Surrogate-model predictions

TiAl(101) on BaSO4(100) (baryte structure); estimated r²SCAN+rVV10 (remark: this method failed a lab check: a work of adhesion's change between two substrates); work of separation 0.85 J/m^2